Estimates from a network trained on simulations (not first-principles results):

We ran ML-r²SCAN on La2Rh6B (Fm-3m) and found that its intraband plasma frequency is 4.77 eV.
We ran an ML model of a dielectric-dependent hybrid with spin–orbit coupling on the β-AlGaO₃/β-Al₁.₅In₀.₅O₃ heterojunction grown on β-Ga₂O₃(−201) (remark: this method failed a lab check) and found that its conduction band offset ΔE_c (positive if lower in β-AlGaO₃) is 0.17 eV.